These calculated values have been blurred a little, so none is exact

monoclinic HfO2, La_{Hf}-Sr_{Hf} complex | approximate HSE06 (remark: the host may rearrange around La_Hf–Sr_Hf(0); the host may rearrange around Sr_Hf(0)) | association energy ((La_{Hf}-Sr_{Hf})^0 from La_{Hf}^0 + Sr_{Hf}^0, positive = bound): 0.76 eV